Machine-learning estimates, not calculations

4H-SiC, complex of H at a Si site and an extra, interstitial N atom; surrogate HSE06 (remark: shallow levels aren't counted); thermodynamic charge transition level (+1/0) from the valence band: 0.52 eV
o-HfO2 (space group Pca21), Re occupying one Hf site adjacent to an extra Ni atom between lattice sites; estimated HSE06 (remark: shallow levels aren't counted); transition level above valence band (-2/-3): 5.12 eV